Predictions of a model fitted to DFT (not simulated directly):

## Mg2Sn(111) [Fm-3m] on a SiO2(100) [P41212] substrate
ML-r²SCAN+rVV10 with HSE06 band edges results
valence band step from SiO2 to Mg2Sn: 5.01 eV

## CsS(011) [Immm] on an InN(11-20) [P63mc] substrate
ML-r²SCAN+rVV10 with HSE06 band edges results
valence band step from InN to CsS: 0.10 eV

## GaSb(110) [F-43m] on a La2O2S(01-11) [P-3m1] substrate
ML-r²SCAN+rVV10 with HSE06 band edges results
valence band step from La2O2S to GaSb: 2.28 eV

## BaS3(100) [P-421m] on a GeSb2Te4(0001) [R-3m] substrate
ML-r²SCAN+rVV10 with HSE06 band edges results
valence band step from GeSb2Te4 to BaS3: -1.22 eV